{"formula": "Co₃O₃Sc₂Se₄Si", "sg": "P1̄", "xc": "ML-DFT-HSE06", "high-frequency dielectric constant": 7.4}
{"formula": "Ge₅N₈Zn₂", "sg": "P4̄2m", "xc": "ML-DFT-r2SCAN", "high-frequency dielectric constant": 5.4}
{"formula": "B₂Na₂S₃Se", "sg": "I4̄2d", "xc": "ML-HSE06, on the structure from r²SCAN+rVV10", "HSE06 electronic dielectric constant": 4.7}
{"formula": "BiLiS₂", "sg": "P2₁/c", "xc": "ML-DFT-r2SCAN", "r2SCAN high-frequency relative permittivity": 9}
{"formula": "Ce₅O₁₂Ta₂", "sg": "C2/m", "xc": "ML-DFT-r2SCAN", "r2SCAN high-frequency relative permittivity": 5.4}
{"formula": "B₂Na₃O₆Y", "sg": "P2₁/c", "xc": "ML-DFT-r2SCAN", "high-frequency dielectric constant": 2.7}
{"formula": "Hf₃O₂₀Re₂Si₅", "sg": "P1̄", "xc": "ML-DFT-r2SCAN", "high-frequency dielectric constant": 3.9}
{"formula": "Bi₂O₅Ti", "sg": "Pnma", "xc": "ML-DFT-r2SCAN", "r2SCAN high-frequency relative permittivity": 5.4}